Estimated by a model fitted to DFT

Within ML-r2SCAN+rVV10, TmTl(110) [Pm-3m] grown on FeGa3(101) [P42/mnm] (remark: this method failed a lab check: work of separation) is found to have a work of separation of 2.3 J/m². Nb5Si3(110) [I4/mcm] grown on Ti3Se4(10-10) [P63/m] was studied in ML-r2SCAN+rVV10, where its work of separation equals 1.9 J/m². Within ML-r2SCAN+rVV10, WN(0001) [P-6m2] grown on SiO2(10-11) [P3221] (remark: this method failed a lab check: work of separation) is found to have a work of separation of 3.1 J/m². P4/mmm NbRu(111) on P63/mmc Nd(0001) was studied in ML-r2SCAN+rVV10, where its work of separation equals 3.6 J/m².